Approximate values from a learned model for known or invented materials.

| Crystal | Functional | Remark | ΔEf [eV/atom] |
|---|---|---|---|
| amorphous Ta0.72Si0.19Ti0.09OxNy (N/(N+O) = 0.2) | ML-DFT (r2SCAN) | a learned potential made the glass | -2.48 |